According to ML-r2SCAN+rVV10 with HSE06 band edges, orthorhombic BaSiO<sub>3</sub>(001) grown on cubic GaP(110) has a valence band discontinuity ΔE<sub>v</sub> (positive if higher in BaSiO<sub>3</sub>) of -2.9 eV.
At the ML-r2SCAN+rVV10 with HSE06 band edges level, P42/mnm MnO2(101) on R-3c InF3(0001) shows a valence band discontinuity ΔE<sub>v</sub> (positive if higher in MnO<sub>2</sub>) of 3.0 eV.
According to ML-r2SCAN+rVV10 with HSE06 band edges, cubic KCl(100) grown on tetragonal CuInSe<sub>2</sub>(110) has a valence band discontinuity ΔE<sub>v</sub> (positive if higher in KCl) of -3.0 eV.
At the ML-r2SCAN+rVV10 with HSE06 band edges level, tetragonal CuAlS<sub>2</sub>(110) grown on monoclinic Y<sub>2</sub>Si<sub>2</sub>O<sub>7</sub>(110) shows a valence band discontinuity ΔE<sub>v</sub> (positive if higher in CuAlS<sub>2</sub>) of 3.0 eV.
At the ML-r2SCAN+rVV10 with HSE06 band edges level, tetragonal ZnF<sub>2</sub>(110) grown on cubic ScNiSb(110) shows a valence band discontinuity ΔE<sub>v</sub> (positive if higher in ZnF<sub>2</sub>) of -5.1 eV.
At the ML-r2SCAN+rVV10 with HSE06 band edges level, tetragonal TlAlF<sub>4</sub>(001) grown on monoclinic Ca<sub>3</sub>V<sub>2</sub>O<sub>8</sub>(201) shows a valence band discontinuity ΔE<sub>v</sub> (positive if higher in TlAlF<sub>4</sub>) of 0.5 eV.
At the ML-r2SCAN+rVV10 with HSE06 band edges level, R-3m CaGa2As2(10-14) on Fm-3m Xe(110) shows a valence band discontinuity ΔE<sub>v</sub> (positive if higher in CaGa<sub>2</sub>As<sub>2</sub>) of 5.2 eV.
At the ML-r2SCAN+rVV10 with HSE06 band edges level, cubic SrCl<sub>2</sub>(111) grown on trigonal Pr<sub>2</sub>O<sub>3</sub>(0001) (remark: 4f levels left out) shows a valence band discontinuity ΔE<sub>v</sub> (positive if higher in SrCl<sub>2</sub>) of -1.0 eV.
According to ML-r2SCAN+rVV10 with HSE06 band edges, hexagonal MgMoN<sub>2</sub>(0001) grown on monoclinic LuNbO<sub>4</sub>(010) has a valence band discontinuity ΔE<sub>v</sub> (positive if higher in MgMoN<sub>2</sub>) of 4.9 eV.
At the ML-r2SCAN+rVV10 with HSE06 band edges level, Fm-3m LiF(100) on Fm-3m HfO2(110) shows a valence band discontinuity ΔE<sub>v</sub> (positive if higher in LiF) of -3.5 eV.
At the ML-r2SCAN+rVV10 with HSE06 band edges level, orthorhombic InVO<sub>4</sub>(011) grown on tetragonal SrHCl(001) shows a valence band discontinuity ΔE<sub>v</sub> (positive if higher in InVO<sub>4</sub>) of -1.8 eV.
At the ML-r2SCAN+rVV10 with HSE06 band edges level, P4/nmm PbClF(001) on P63/mmc WS2(0001) shows a valence band discontinuity ΔE<sub>v</sub> (positive if higher in PbClF) of -2.7 eV.
At the ML-r2SCAN+rVV10 with HSE06 band edges level, trigonal PtS<sub>2</sub>(0001) grown on cubic InP(100) shows a valence band discontinuity ΔE<sub>v</sub> (positive if higher in PtS<sub>2</sub>) of -0.4 eV.
According to ML-r2SCAN+rVV10 with HSE06 band edges, Fm-3m LiH(100) on R-3m CdCN2(11-20), fit 3 has a valence band discontinuity ΔE<sub>v</sub> (positive if higher in LiH) of 0.2 eV.
According to ML-r2SCAN+rVV10 with HSE06 band edges, tetragonal CdZnTe<sub>2</sub>(100) [zincblende (110)] grown on cubic CaS(100) has a valence band discontinuity ΔE<sub>v</sub> (positive if higher in CdZnTe<sub>2</sub>) of 1.1 eV.
According to ML-r2SCAN+rVV10 with HSE06 band edges, tetragonal MgF<sub>2</sub>(100) grown on cubic GaAs(111)A, coincidence cell 3 has a valence band discontinuity ΔE<sub>v</sub> (positive if higher in MgF<sub>2</sub>) of -6.9 eV.